Estimates for ideal, clean interfaces

At the estimated r2SCAN+rVV10 level, orthorhombic FeAl6(111) on an orthorhombic HfSi(001) substrate shows an interfacial work of separation of 2.51 J m-2.